Estimated by a model fitted to DFT

estimated r2SCAN+rVV10 run on Fm-3m NaBr(100) on a F-43m AlP(110) substrate finished: work of separation per unit area = 0.27 J m-2
estimated r2SCAN+rVV10 run on Pm-3n Nb3Sn(110) on a Pbcm TlF(100) substrate (remark: this method failed a lab check: work of separation) finished: work of separation per unit area = 1.36 J m-2
estimated r2SCAN+rVV10 run on P6_222 NbSi2(0001) on a P6_3mc CdSe(0001)A substrate (remark: this method failed a lab check: work of separation) finished: work of separation per unit area = 1.06 J m-2
estimated r2SCAN+rVV10 run on Pnma YScO3(001) on a R-3m Ba3V2O8(01-12) substrate finished: work of separation per unit area = 1.47 J m-2
estimated r2SCAN+rVV10 run on F-43m AlSb(110) on a F-43m BN(110) substrate finished: work of separation per unit area = 0.53 J m-2
estimated r2SCAN+rVV10 run on P2_1/m TiS3(10-1) on a P2_13 RuSi(110) substrate finished: work of separation per unit area = 1.39 J m-2
estimated r2SCAN+rVV10 run on Pm-3m Pd3Sn(100) on a P-3m1 Ta2C(10-10) substrate finished: work of separation per unit area = 5.05 J m-2
estimated r2SCAN+rVV10 run on Pmmn Cu3Ge(100) on a P4_2/mnm IrO2(101) substrate finished: work of separation per unit area = 2.46 J m-2
estimated r2SCAN+rVV10 run on R-3c InF3(10-14) on I-42m Ag2BaGeS4(100) finished: work of separation per unit area = 0.93 J m-2
estimated r2SCAN+rVV10 run on I4/mcm Mo2B(001) on an I4_1/amd BaCu2O2(001) substrate (remark: this method failed a lab check: work of separation) finished: work of separation per unit area = 2.27 J m-2
estimated r2SCAN+rVV10 run on Im-3m Li(100) on P213 CoSi(100) finished: work of separation per unit area = 2.11 J m-2
estimated r2SCAN+rVV10 run on P6_3/mmc Ta2AlC(0001) on an I4_122 CdAs2(100) substrate (remark: this method failed a lab check: work of separation) finished: work of separation per unit area = 2.98 J m-2
estimated r2SCAN+rVV10 run on I4/mmm NbGa3(101) on a Cmc2_1 WP2(010) substrate finished: work of separation per unit area = 2.75 J m-2
estimated r2SCAN+rVV10 run on Al3Sc(111) on TiB(210) (FeB structure) (remark: this method has passed no lab check, and failed one on pairs that react) finished: interface separation energy = 3.42 J m-2
estimated r2SCAN+rVV10 run on P3_121 GaPO4(0001) on a Pnma Sr2Si(010) substrate finished: work of separation per unit area = 2.73 J m-2
estimated r2SCAN+rVV10 run on P6_3/mmc Hf(10-10) on a P6_3/m Si3N4(11-20) substrate (remark: this method failed a lab check: work of separation) finished: work of separation per unit area = 3.81 J m-2
estimated r2SCAN+rVV10 run on CuZn(110) on WB(112) (α-MoB structure) (remark: this method has passed no lab check, and failed one on pairs that react) finished: interface separation energy = 3.2 J m-2
estimated r2SCAN+rVV10 run on P63/mmc Ho(0001) on P42/mnm IrO2(101) finished: work of separation per unit area = 5.92 J m-2
estimated r2SCAN+rVV10 run on Fm-3m InTe(111) on a R-3m As(0001) substrate finished: work of separation per unit area = 0.41 J m-2
estimated r2SCAN+rVV10 run on I4/mmm VNi3(001) on a Pm-3m LaCd(100) substrate finished: work of separation per unit area = 3.31 J m-2
estimated r2SCAN+rVV10 run on R-3c LaCuO3(11-20) on a R-3m RbPrSe2(10-14) substrate (remark: this method failed a lab check: work of separation) finished: work of separation per unit area = 1.37 J m-2
estimated r2SCAN+rVV10 run on P2_13 CoSi(111) on a Pnma Mg2SiO4(101) substrate (remark: this method failed a lab check: work of separation) finished: work of separation per unit area = 1.56 J m-2
estimated r2SCAN+rVV10 run on Pnma Ca2Si(001) on an I-42m Zr3GeO8(001) substrate finished: work of separation per unit area = 1.61 J m-2
estimated r2SCAN+rVV10 run on C2/m Ti8Se3(001) on a Pm-3m PrMg(110) substrate finished: work of separation per unit area = 2.13 J m-2
estimated r2SCAN+rVV10 run on F-43m GaAs(111)B on a P-3m1 La2O3(01-11) substrate finished: work of separation per unit area = 0.98 J m-2
estimated r2SCAN+rVV10 run on P-62m Pd2Si(0001) on Pm-3m ScPt3(111) finished: work of separation per unit area = 3.33 J m-2
estimated r2SCAN+rVV10 run on Bi(0001)/YB2(10−11) (aluminium diboride type) (remark: this method has passed no lab check, and failed one on pairs that react) finished: interface separation energy = 1.26 J m-2
estimated r2SCAN+rVV10 run on Fm-3m LiH(100) on a Cmc2_1 SrBi2Ta2O9(100) substrate finished: work of separation per unit area = 0.81 J m-2
estimated r2SCAN+rVV10 run on P-6m2 MoP(0001) on an I4/mmm Ba2HfS4(110) substrate (remark: this method failed a lab check: work of separation) finished: work of separation per unit area = 2.27 J m-2
estimated r2SCAN+rVV10 run on P6_3/mmc Zn(0001) on an I4/mmm SrGa4(101) substrate finished: work of separation per unit area = 1.25 J m-2
estimated r2SCAN+rVV10 run on Pnma SrRuO3(010) on a P6_3/mmc PtSn(10-10) substrate finished: work of separation per unit area = 1.46 J m-2
estimated r2SCAN+rVV10 run on P6_3/mmc Pt2B(10-10) on a Pnnm CuSe2(010) substrate finished: work of separation per unit area = 1.19 J m-2